# Predictions of a model fitted to DFT for possibly hypothetical materials

TaNiP (space group Pnma)
functional: ML-r²SCAN
resistivity ρ at 300 K: 38.3 uOhm cm

P63/mmc InGaO3(11-20) on Pm-3m PbTiO3(100)
functional: ML-r2SCAN+rVV10
remark: this method failed a lab check
interface separation energy: 1.88 J/m2

Bi3AlSe6 (space group Cmc21), Bi interstitial (Bi_i)
functional: ML-HSE
remark: further charges may be stable
(+1/0) charge transition level above the VBM: 1.47 eV

Ni(100)/α-In2Se3 monolayer (tetrahedral In down)
functional: ML-r2SCAN+rVV10
work of adhesion W_adh for rigid separation: 3.63 J/m2

amorphous Ta0.6Ge0.4O2.3 on GaN
functional: ML-r2SCAN with hybrid band edges
remark: a learned potential made the glass; this method failed a lab check
conduction-edge offset (insulator minus the semiconductor): 1.52 eV

Pn-3m SiC2N4(110)/Pca21 ZrO2(210) interface
functional: ML-r2SCAN+rVV10 with HSE06 band edges
valence band offset of the film with respect to the substrate: 0.40 eV

Rb7Zn2Ag6As3O16 (space group P2)
functional: ML-r²SCAN
mh*: 3.00 m_e

TiRe/GaN(10-10)
functional: ML-r²SCAN
interface energy per unit area: 0.98 J/m2